Estimated by a model fitted to DFT

Q: What does ML-predicted r²SCAN+rVV10 give for a CoGa (111)/Pd2Ge (10-10) stack?
A: The work of separation W_sep is 3.54 J m⁻².

Q: What does ML-predicted r²SCAN+rVV10 give for a WP2 (010)/rhombohedral Ga2O3 (01-12) stack (remark: this method failed a lab check: work of separation)?
A: The work of separation W_sep is 0.83 J m⁻².